# Estimates from a network trained on simulations (not first-principles results)

When amorphous lanthanum tungsten oxide (La$_{0.93}$W$_{0.07}$O$_{1.605}$) is calculated with ML-r2SCAN (remark: a learned potential made the glass), the low-frequency dielectric constant is 26.